Output of a DFT surrogate for materials that may not exist

With ML-r²SCAN+U, we obtain for Ca₂TiFeO₅ in Pnma, no. 62 an E(lowest non-FM order) − E(FM) of -18 meV per magnetic atom.
Calculations on Ta₃MoMn₂ in Fmm2, no. 42 with ML-r2SCAN meta-GGA yield an ε_2^inter(0.5 eV) of 81.